Surrogate-model predictions

{"formula": "rock-salt MgO", "case": "diffusing P interstitials with charge +5", "xc": "ML-HSE06", "energy barrier for diffusion (excluding formation) [eV]": 3.38}
{"formula": "HfO2", "sg": "Pca21", "case": "N interstitial in the -3 charge state, polar orthorhombic", "xc": "surrogate r2SCAN", "diffusion barrier [eV]": 1.31}
{"formula": "HfSiO4", "sg": "I41/amd", "case": "1NN complex of Zn on the Si sublattice with substitutional Ta on the Si site", "xc": "estimated HSE06", "neutral complex dissociation energy [eV]": 4.89}
{"formula": "Si-I", "case": "Sb_Si-Zn_Si pair", "xc": "surrogate HSE06", "binding energy, neutral complex from neutral partners [eV]": 1.69}
{"formula": "α-Al2O3", "case": "interstitial Ni atom [+1]", "xc": "ML-estimated HSE06", "migration enthalpy [eV]": 2.03}
{"formula": "α-quartz SiO2", "case": "one Cu atom in an interstitial position and a single Cu interstitial side by side", "xc": "ML-estimated HSE06", "remark": "shallow levels aren't counted", "0/-2 transition level relative to the CBM (downward) [eV]": 0.66}
{"formula": "GaAs", "case": "Fe interstitial in charge state 0, zinc-blende", "xc": "ML-estimated r2SCAN", "migration barrier [eV]": 0.55}
{"formula": "4H-SiC", "case": "I on C's site next to P on C's site", "xc": "surrogate HSE06", "fixed-charge binding energy (q = +2) [eV]": -0.46}
{"formula": "β-Ga2O3", "sg": "C2/m", "case": "Sr on Ga's site next to interstitial Li", "xc": "surrogate HSE06", "reaction energy gain for Sr_Ga(0) + Li_i(+1) → Sr_Ga–Li_i(+1) [eV]": 0.34}
{"formula": "GaSb", "case": "Mo_Ga with a neighbouring V_Ga [+1], zinc-blende", "xc": "surrogate r2SCAN", "diffusion barrier [eV]": 1.76}
{"formula": "monoclinic ZrO2", "case": "nearest-neighbour configuration of the Mg-on-Zr substitution and a single Cu interstitial", "xc": "ML-predicted HSE06", "reaction energy gain for Mg_Zr(-1) + Cu_i(+2) → Mg_Zr–Cu_i(+1) [eV]": 1.66}
{"formula": "GaP", "sg": "F-43m", "case": "B migration by the interstitial mechanism, zinc-blende, charge 0", "xc": "surrogate r2SCAN", "long-range migration barrier [eV]": 0.88}
{"formula": "Si3N4", "case": "interstitially diffusing Y in the +3 charge state, β-phase", "xc": "surrogate r2SCAN", "migration enthalpy [eV]": 0.24}
{"formula": "ZnS", "case": "substitutional Sn on the Zn sublattice diffusing with a Zn vacancy carrying total charge -2, zinc-blende", "xc": "ML-estimated HSE06", "energy barrier for diffusion (excluding formation) [eV]": 1.59}
{"formula": "Hf0.5Zr0.5O2 in hafnia's polar orthorhombic form, with Hf and Zr in alternate (001) planes", "case": "complex of the Ga-on-Hf substitution and Cr at an interstitial site at nearest-neighbour separation", "xc": "surrogate HSE06", "energy released by the reaction Ga_Hf(-1) + Cr_i(+2) → Ga_Hf–Cr_i(+1) [eV]": 1.19}
{"formula": "SnO", "sg": "P4/nmm", "case": "W on interstitial sites in the +4 charge state, tetragonal", "xc": "ML-HSE06", "migration barrier [eV]": 1.44}
{"formula": "wurtzite AlN", "case": "Ge on the Al site next to La at an Al site", "xc": "ML-estimated HSE06", "association energy for Ge_Al(+1) + La_Al(+1) → Ge_Al–La_Al(+2) [eV]": -0.23}
{"formula": "cuprite Cu2O", "case": "Ba atom occupying a Cu site paired with Te substituting for O", "xc": "ML-HSE06", "remark": "shallow levels aren't counted", "+2/+1 thermodynamic level (from VBM) [eV]": 0}
{"formula": "molybdenite (MoS2)", "sg": "P63/mmc", "case": "O at a S site beside a Li_Mo substitution", "xc": "estimated HSE06", "equilibrium binding energy at mid-gap [eV]": 0.73}
{"formula": "wurtzite GaN", "case": "W on Ga's site next to interstitial F", "xc": "ML-predicted HSE06", "fixed-charge binding energy (q = +2) [eV]": 1.69}
{"formula": "germanium", "case": "first-neighbour pair formed by the Cr interstitial and the N-on-Ge substitution", "xc": "ML-predicted HSE06", "binding energy of the 0 complex [eV]": 1.67}
{"formula": "bulk 2H-WS2", "case": "As on W's site next to Y on W's site", "xc": "estimated HSE06", "remark": "shallow levels aren't counted", "thermodynamic 0/-1 level above the valence band [eV]": 0.33}
{"formula": "Y2O3", "sg": "Ia-3", "case": "interstitially diffusing Ar in charge state 0, bixbyite", "xc": "ML-predicted r2SCAN", "rate-limiting migration barrier [eV]": 1.31}
{"formula": "YOF", "sg": "R-3m", "case": "beryllium hopping via vacancies, rhombohedral, on Y's site, paired with a vacancy of Y, charge -4", "xc": "estimated r2SCAN", "hopping barrier for long-range diffusion [eV]": 2.35}